ML-r2SCAN+rVV10 predicts that a neutral S vacancy in Sr7Ti7Nb2Tl4Cu14S39 (space group P21/c) (S-rich) has a defect formation energy of 2.1 eV.

ML-r2SCAN gives a neutral vacant Cr site in Ta3Cr8Al (space group P3m1, #156) (Cr-rich) a defect formation energy of 2.2 eV.

ML-r2SCAN+rVV10 predicts that a neutral vacant Ge site in Ga2Ge2AsTe (space group R3m, #160) (Ge-rich) has a defect formation energy of 1.7 eV.

ML-r2SCAN+rVV10 predicts that a neutral vacant Mg site in Mg2Zn3SeS4 (space group Cmc2_1, #36) (Mg-rich) has a defect formation energy of 5.9 eV.

ML-r2SCAN predicts that a neutral vacant Tb site in Pt2TbIn4 (space group R-3m, #166) (Tb-rich) has a defect formation energy of 3.2 eV.

ML-r2SCAN+rVV10 predicts that a neutral vacant Cs site in Cs4Li3MgSbTe3 (space group C2/m, #12) (Cs-rich) has a defect formation energy of 2.3 eV.

ML-r2SCAN gives a neutral Zn vacancy in La3Ni3Zn (space group Cmcm) (Zn-rich) a defect formation energy of 1.2 eV.

ML-r2SCAN predicts that a neutral O vacancy in Mg3NiO4 (space group I4/mmm) (O-rich) has a defect formation energy of 5.9 eV.

ML-r2SCAN predicts that a neutral Y vacancy in Y3Ag4Zn4 (space group Immm) (Y-rich) has a defect formation energy of 2.8 eV.

ML-r2SCAN predicts that a neutral vacant B site in Mn2Al2B (space group Cmcm, #63) (B-rich) has a defect formation energy of 1.4 eV.

ML-r2SCAN predicts that a neutral vacant C site in Sm3GaC (space group Pm-3m, #221) (C-rich) has a defect formation energy of 0.7 eV.

ML-r2SCAN gives a neutral vacant S site in Nb3S4 (space group P6_3/m, #176) (S-rich) a defect formation energy of 3.6 eV.

ML-r2SCAN predicts that a neutral vacant Ni site in Ni3Sn5 (space group C2/m, #12) (Ni-rich) has a defect formation energy of 0.7 eV.

ML-r2SCAN gives a neutral Au vacancy in AuVTe4 (space group P2/m) (Au-rich) a defect formation energy of 1.3 eV.

ML-r2SCAN+rVV10 predicts that a neutral vacant O site in Rb5LaBi4O10 (space group C2/m, #12) (O-rich) has a defect formation energy of 3.5 eV.

ML-r2SCAN predicts that a neutral vacant Zn site in Zn2Mn3ScS8 (space group C2/m, #12) (Zn-rich) has a defect formation energy of 2.5 eV.

ML-r2SCAN gives a neutral Ru vacancy in MgRu2 (space group P63/mmc) (Ru-rich) a defect formation energy of 1.6 eV.

ML-r2SCAN predicts that a neutral vacant O site in Na2S2O8 (space group P-1, #2) (O-rich) has a defect formation energy of 1.4 eV.

ML-r2SCAN predicts that a neutral Y vacancy in Y5Sb3Se (space group P63/mcm) (Y-rich) has a defect formation energy of 1.2 eV.

ML-r2SCAN predicts that a neutral vacant O site in Pb9O4Br10 (space group P4/n, #85) (O-rich) has a defect formation energy of 3.9 eV.

ML-r2SCAN gives a neutral vacant O site in HfSnO4 (space group P-4m2, #115) (O-rich) a defect formation energy of 4.4 eV.

ML-PBEsol gives a neutral vacant S site in CaZr20Nb6S27 (space group Fm-3m, #225) (S-rich) a defect formation energy of 3.3 eV.

ML-r2SCAN+rVV10 predicts that a neutral vacant O site in LaWO5 (space group P2_1/c, #14) (O-rich) has a defect formation energy of 0.7 eV.

ML-r2SCAN gives a neutral vacant O site in Cs2PbHf2O6 (space group I4/mmm, #139) (O-rich) a defect formation energy of 5.7 eV.